Task: estimate the ML-r2SCAN+rVV10 result for Pm$\bar{3}$m LaPd$_{3}$ (111) grown on P2$_{1}$/c La$_{2}$Si$_{2}$O$_{7}$ (011) (remark: this method failed a lab check).
Answer: work per unit area to separate the interface into two free surfaces 1.16 J/m^2

Task: estimate the ML-r2SCAN+rVV10 with HSE06 band edges result for the Os (0001)/ilmenite-type ZnTiO$_{3}$ (10$\bar{1}$4) interface.
Answer: n-type barrier height 1.64 eV

Q: What does ML-r2SCAN with hybrid band edges give for a-Al$_{0.9}$Ta$_{0.1}$O$_{1.16}$N$_{0.29}$ deposited on 4H-SiC (remark: a learned potential made the glass; this method failed a lab check)?
A: The conduction-band offset (Al$_{0.9}$Ta$_{0.1}$O$_{1.16}$N$_{0.29}$ minus 4H-SiC) is 0.78 eV.

Q: What does ML-r2SCAN+rVV10 give for Fm$\bar{3}$m NaBr (100) grown on P4/mmm MnGa (101) (remark: this method failed a lab check)?
A: The work per unit area to separate the interface into two free surfaces is 0.42 J/m^2.

Task: estimate the ML-r2SCAN+U+rVV10 result for triclinic Se(ScO$_{3}$)$_{2}$·6H$_{2}$O in P$\bar{1}$.
Answer: ΔE$_{f}$ -1.57 eV atom⁻¹

Task: estimate the ML-r2SCAN+rVV10 result for non-crystalline tungsten indium tin zinc oxide (W$_{0.43}$In$_{0.33}$Sn$_{0.18}$Zn$_{0.06}$O$_{2.205}$) (remark: a learned potential made the glass).
Answer: gravimetric density 6.51 g/cm3

Q: What does ML-r2SCAN+rVV10 give for Ag and Zn on each other's sites in AgZn2AlSe4 in I-4 (charge: 0)?
A: The formation energy of a pair of neighbouring anti-site defects is 0.39 eV.

Q: What does ML-r2SCAN+rVV10 give for TlInCl2 in P4mm?
A: The electron effective mass m* is 0.37 m₀.

Task: estimate the ML-DFT (r2SCAN) result for a (101)-oriented tetragonal CoO$_{7}$Sn$_{2}$Sr$_{2}$ surface in P$\bar{4}$2$_{1}$m.
Answer: ionization potential (IP) 4.07 eV

Task: estimate the ML-DFT (r2SCAN) result for rhombohedral BiSnY$_{2}$ in R$\bar{3}$m.
Answer: ΔE$_{f}$ -0.92 eV atom⁻¹

Q: What does ML-DFT (r2SCAN) give for AlCr3Pd4Pt8 in Imm2?
A: The electrical resistivity at 300 K is 60 micro-ohm cm.

Task: estimate the ML model of a dielectric-dependent hybrid with spin–orbit coupling result for the KSb$_{0.5}$Ta$_{0.5}$O$_{3}$–LaGaO$_{3}$ heterointerface, strained to Sr$_{0.5}$Pb$_{0.5}$TiO$_{3}$ (001) (remark: this method failed a lab check).
Answer: conduction-band offset (LaGaO$_{3}$ minus KTa$_{0.5}$Sb$_{0.5}$O$_{3}$) 0.80 eV

Q: What does an ML model of the study of a defect (r2SCAN, against HSE06's band edges) give for a N-for-O substitution (N$_{O}$) in rhombohedral Ag$_{3}$O$_{6}$SbZn$_{2}$ in R$\bar{3}$c (remark: further charges may be stable)?
A: The defect formation energy at mid-gap under the most favorable growth conditions is 4.41 eV.

Q: What does ML-DFT (r2SCAN) give for non-crystalline Ga-Y-N-Zr (28 at.% Y, 21 at.% N and 18 at.% Zr, balance Ga) (remark: a learned potential made the glass)?
A: The gravimetric density is 5.71 g/cm3.

Q: What does ML-DFT (r2SCAN) give for an amorphous SiO$_{2}$/HfO$_{2}$ gate stack with 75% Mg–25% Mo oxide dipole layer (remark: a learned potential made the glass; this method failed a lab check; the HfO2 is largely crystalline)?
A: The threshold voltage shift is -0.279 V.

Task: estimate the ML-r2SCAN with HSE06 band edges result for a P-for-S substitution (P$_{S}$) in tetragonal S$_{3}$Sr in P$\bar{4}$2$_{1}$m (remark: further charges may be stable).
Answer: (+/0) thermodynamic transition level above the valence band edge 0.59 eV